Surrogate-model predictions

The Na(i)–Lu(Hf) complex in baddeleyite-type hafnium oxide was studied in ML-estimated hybrid DFT (HSE06), where its binding energy (positive if they attract) (Lu_Hf(-1) + Na_i(0) → Lu_Hf–Na_i(-1)) equals 0.19 eV.